Machine-learning estimates, not calculations

* Cmcm TaB(001) on P63mc BeO(10-10): ML-r²SCAN+rVV10 (remark: this method failed a lab check: work of separation) work of separation 2.47 J/m²
* cubic NiSi2(110)/HfO2(010) [Pbca] stack: ML-r²SCAN+rVV10 (remark: this method failed a lab check: work of separation) work of separation 1.06 J/m²
* Pnnm CrB4(101) on I41/a SrWO4(001): ML-r²SCAN+rVV10 (remark: this method failed a lab check: work of separation) work of separation 1.03 J/m²
* cubic TiRu(100)/orthorhombic NaMgF3(001) stack: ML-r²SCAN+rVV10 (remark: this method failed a lab check: work of separation) work of separation 1.2 J/m²
* orthorhombic ZrGe2(010)/cubic RuAl(110) stack: ML-r²SCAN+rVV10 work of separation 3.72 J/m²
* tetragonal CoPt(100)/tetragonal Sn(100) stack: ML-r²SCAN+rVV10 work of separation 3.26 J/m²
* monoclinic NbSb2(20-1)/rhombohedral GeSb2Te4(0001) stack: ML-r²SCAN+rVV10 (remark: this method failed a lab check: work of separation) work of separation 0.38 J/m²
* tetragonal Fe2B(101)/monoclinic GdTaO4(010) stack: ML-r²SCAN+rVV10 (remark: this method failed a lab check: work of separation) work of separation 1.18 J/m²
* W(110) in contact with Mo2N(101) (anti-anatase type): ML-r²SCAN+rVV10 (remark: this method has passed no lab check, and failed one on pairs that react) work of separation 4.75 J/m²
* cubic PtIn2(111)/rhombohedral KNdS2(10-11) stack: ML-r²SCAN+rVV10 (remark: this method failed a lab check: work of separation) work of separation 0.58 J/m²
* Pnma SrCaGe(001) on Cmc21 Si2N2O(100): ML-r²SCAN+rVV10 work of separation 2.61 J/m²
* hexagonal Mo2GaC(10-12)/trigonal TiS2(0001) stack: ML-r²SCAN+rVV10 (remark: this method failed a lab check: work of separation) work of separation 1.57 J/m²
* Rh(001) on B-ended ReB2(0001) (rhenium diboride structure): ML-r²SCAN+rVV10 (remark: this method has passed no lab check, and failed one on pairs that react) work of separation 4.6 J/m²
* I4/mmm Pt2Si(112) on F-43m GaAs(110): ML-r²SCAN+rVV10 (remark: this method failed a lab check: work of separation) work of separation 1.69 J/m²
* hexagonal TiB2(0001)/cubic SrO(100) stack: ML-r²SCAN+rVV10 (remark: this method failed a lab check: work of separation) work of separation 1.14 J/m²
* orthorhombic ZrSi2(010)/orthorhombic Ni2Ge(100) stack: ML-r²SCAN+rVV10 work of separation 4.05 J/m²
* tetragonal CuGaSe2(101)/monoclinic Sr2B2O5(100) stack: ML-r²SCAN+rVV10 work of separation 1.08 J/m²
* rhombohedral Bi4Se3(0001)/orthorhombic Al2TiO5(010) stack: ML-r²SCAN+rVV10 (remark: this method failed a lab check: work of separation) work of separation 0.43 J/m²
* cubic Fe(100)/orthorhombic BaZnOS(110) stack: ML-r²SCAN+rVV10 (remark: this method failed a lab check: work of separation) work of separation 1.63 J/m²
* cubic TiTc(100)/tetragonal La2BiO2(103) stack: ML-r²SCAN+rVV10 work of separation 2.09 J/m²
* triclinic HfZrO4(001) [baddeleyite (001)]/tetragonal Zr3GeO8(001) stack: ML-r²SCAN+rVV10 work of separation 3.28 J/m²
* C2/m As2Te3(001) on P-3m1 Ge2As2Te5(0001): ML-r²SCAN+rVV10 work of separation 0.3 J/m²
* cubic FeCo(110)/cubic Co2MnSi(110) stack: ML-r²SCAN+rVV10 work of separation 5.16 J/m²
* Pnma PtSi(101) on R-3m CuGaO2(01-12): ML-r²SCAN+rVV10 (remark: this method failed a lab check: work of separation) work of separation 1.18 J/m²